# Neural-network predictions for known or invented materials

RuIn3V8Zr12 (P1) / ML-r2SCAN+rVV10 / heat of formation -0.15 eV/atom
AlMg2N4Sb(1 0 0) surface (I-4, tetragonal) / ML-r²SCAN / ionization energy 4.76 eV